Values estimated by a neural network for real and hypothetical materials:

| crystal | space group | case | functional | result |
|---|---|---|---|---|
| RuBr3 | P6_3/mcm | (0001) surface | an ML model of the study of adsorption in HSE06+D4 (starting from r2SCAN's structures) | adsorption energy of NH3 by HSE06+D4 -0.63 eV |
| YHo2Er2Al7Ge6 | C2/m | (001) surface | an ML model of the study of adsorption in HSE06+D4 (starting from r2SCAN's structures) | adsorption energy of H by HSE06+D4 -0.39 eV |
| TiGe2 | I4_1/amd | (116) surface | ML-RPBE | adsorption energy of H by RPBE 0.04 eV |
| OsPt2 | P3112 | (0001) surface | ML-RPBE | adsorption energy of N by RPBE 0.62 eV |